Machine-learning estimates, not calculations

Q: What does ML-estimated r2SCAN+rVV10 give for the Sc(0001)/WB(110) (α-MoB type) interface (remark: this method has passed no lab check, and failed one on pairs that react)?
A: The work of separation is 4.2 J/m².

Q: What does ML-estimated r2SCAN+rVV10 give for P6_3/mcm Hf5Si3(10-10) with a Fm-3m Co2MnGa(110) overlayer?
A: The work of separation is 4.2 J/m².

Task: estimate the ML-estimated r2SCAN+rVV10 result for P-6c2 BaTiSi3O9(0001) with a Fm-3m Cu(111) overlayer (remark: this method failed a lab check: work of separation).
Answer: work of separation 1.1 J/m²

Q: What does ML-estimated r2SCAN+rVV10 give for P4/mmm TiAlN2(001) [rock salt (100)] on R-3m CuAlO2(01-12) (remark: this method failed a lab check: work of separation)?
A: The work of separation is 2.5 J/m².

Q: What does ML-estimated r2SCAN+rVV10 give for P4_2/mnm MgTa2O6(101) with a R-3c AlF3(01-12) overlayer?
A: The work of separation is 1.7 J/m².

Task: estimate the ML-estimated r2SCAN+rVV10 result for Cmcm La3TaO7(110) with a P6_3mc CdSe(11-20) overlayer.
Answer: work of separation 1 J/m²

Q: What does ML-estimated r2SCAN+rVV10 give for P4/nmm BiOF(001) with a P-3c1 Mg4Nb2O9(0001) overlayer?
A: The work of separation is 0.8 J/m².

Q: What does ML-estimated r2SCAN+rVV10 give for the Ba(110)/BeO(11−20) (wurtzite type) interface (remark: this method failed a lab check: a work of adhesion's change between two substrates)?
A: The work of separation is 0.5 J/m².

Task: estimate the ML-estimated r2SCAN+rVV10 result for P-6m2 MoP(10-11) with an I4_1/amd YSi2(001) overlayer.
Answer: work of separation 2.9 J/m²

Q: What does ML-estimated r2SCAN+rVV10 give for Cmcm BaPd(010) with a Fm-3m Pt(110) overlayer?
A: The work of separation is 2.5 J/m².

Task: estimate the ML-estimated r2SCAN+rVV10 result for Fm-3m Li2S(110) with a Fm-3m Ir2P(100) overlayer (remark: this method failed a lab check: work of separation).
Answer: work of separation 1.7 J/m²

Q: What does ML-estimated r2SCAN+rVV10 give for Cmcm SnSe(111) with an I4_1/amd Sn(101) overlayer (remark: this method failed a lab check: work of separation)?
A: The work of separation is 0.6 J/m².

Task: estimate the ML-estimated r2SCAN+rVV10 result for Pm-3m SrMg(110) on F-43m ZnSe(100) (remark: this method failed a lab check: work of separation).
Answer: work of separation 1.5 J/m²

Q: What does ML-estimated r2SCAN+rVV10 give for F-43m TiPtSn(110) with a R-3c NdAlO3(10-14) overlayer?
A: The work of separation is 1.8 J/m².

Q: What does ML-estimated r2SCAN+rVV10 give for the Re(0001)/MgWO4(010) (wolframite type) interface (remark: this method failed a lab check: a work of adhesion's change between two substrates)?
A: The work of separation is 1.1 J/m².

Task: estimate the ML-estimated r2SCAN+rVV10 result for Pm-3m KZnF3(100) with a Fm-3m Cu(100) overlayer (remark: this method failed a lab check: work of separation).
Answer: work of separation 0.9 J/m²

Task: estimate the ML-estimated r2SCAN+rVV10 result for Pmc2_1 InGaN2(100) [wurtzite (11-20)] with a Fd-3m Si(110) overlayer.
Answer: work of separation 2.5 J/m²

Q: What does ML-estimated r2SCAN+rVV10 give for Fm-3m Rb2Se(110) with a P-3m1 MgBr2(0001) overlayer?
A: The work of separation is 0.2 J/m².

Task: estimate the ML-estimated r2SCAN+rVV10 result for R3m NiS(02-21) with a P4/mmm TiAl(001) overlayer.
Answer: work of separation 4.4 J/m²

Q: What does ML-estimated r2SCAN+rVV10 give for the Ir(001)/Si3N4(0001) (α-silicon nitride structure) interface (remark: this method failed its lab check)?
A: The work of separation is 2.3 J/m².

Task: estimate the ML-estimated r2SCAN+rVV10 result for F-43m ZnS(100) on P4/nmm Bi2OS2(001).
Answer: work of separation 0.6 J/m²

Q: What does ML-estimated r2SCAN+rVV10 give for Pm-3m ScRh3(100) with a P6_3/mmc Ti(0001) overlayer?
A: The work of separation is 6.4 J/m².

Task: estimate the ML-estimated r2SCAN+rVV10 result for P-3m1 SnSe2(0001) with a P6_3/mmc La(0001) overlayer (remark: this method failed a lab check: work of separation).
Answer: work of separation 3 J/m²

Q: What does ML-estimated r2SCAN+rVV10 give for Pm-3m BaSnO3(100) with a R-3m Ba3Nb2O8(01-12) overlayer?
A: The work of separation is 1.3 J/m².